Estimates for ideal, clean interfaces

R-3c Ti2O3(11-20) on P4/mbm Hf3Ge2(100) by ML-r2SCAN+rVV10 -> work of separation (WoS) 2.18 J/m²